Compound & Method & Remark & Work of separation [J/m²] \\
\hline
orthorhombic RuP$_2$(010)/rhombohedral CrGeTe$_3$(0001) stack & ML-r2SCAN+rVV10 & this method failed a lab check & 0.43 \\
cubic YZn(100)/cuprite Cu$_2$O(110) stack & ML-r2SCAN+rVV10 & this method failed a lab check & 4.20 \\
Fm-3m KI(100) on P42/mnm CoF2(101) & ML-r2SCAN+rVV10 & this method failed a lab check & 0.43 \\
monoclinic TaSe$_3$(10$\bar{1}$)/monoclinic V$_2$O$_5$(001) stack & ML-r2SCAN+rVV10 & this method failed a lab check & 0.32 \\
rutile RuO$_2$(110)/cubic VN(100) stack, lattice match 2 & ML-r2SCAN+rVV10 & this method failed a lab check & 2.04 \\
I4/mmm Bi2O2Se(101) on Pnma GdGaO3(001) & ML-r2SCAN+rVV10 & this method failed a lab check & 0.88 \\
cubic AgCl(100)/HfO$_2$(001) (Pbca) stack & ML-r2SCAN+rVV10 & this method failed a lab check & 0.96 \\
cubic AlP(110)/tetragonal SrMoO$_4$(001) stack & ML-r2SCAN+rVV10 & this method failed a lab check & 0.94 \\
C2/c SrGa4O7(001) on Fm-3m Mg2Ge(110) & ML-r2SCAN+rVV10 & this method failed a lab check & 1.85 \\
P31c Si3N4(10-10) on P31c Ge3N4(10-10) & ML-r2SCAN+rVV10 & this method failed a lab check & 3.12 \\
hexagonal Pm(0001)/tetragonal InGaAs$_2$(001) [zincblende (100)] stack, lattice match 3 & ML-r2SCAN+rVV10 & this method failed a lab check & 2.57 \\
cubic AlAs(110)/cubic SiGe(110) stack & ML-r2SCAN+rVV10 & this method failed a lab check & 2.32 \\
R-3m Bi2Te3(0001) on P-3m1 MgI2(0001) & ML-r2SCAN+rVV10 & this method failed a lab check & 0.19 \\
monoclinic MgGeO$_3$(11$\bar{1}$)/rock-salt ThSe(100) stack, lattice match 2 & ML-r2SCAN+rVV10 & this method failed a lab check & 1.73 \\
tetragonal AgGaSe$_2$(101)/trigonal SiO$_2$(10$\bar{1}$0) stack & ML-r2SCAN+rVV10 & this method failed a lab check & 1.54 \\
I4/mmm La2BiO2(101) on C2/m Ga2O3(100) & ML-r2SCAN+rVV10 & this method failed a lab check & 0.99 \\